Rough figures, taken from calculations and perturbed at random

Within approximate HSE06 hybrid DFT, a lutetium–strontium defect pair (Lu_Hf–Sr_Hf) in baddeleyite-type hafnium dioxide (remark: the host may rearrange around Lu_Hf–Sr_Hf(+2); the host may rearrange around Lu_Hf–Sr_Hf(0)) is found to have a transition level above valence band (+2/0) of -0.11 eV.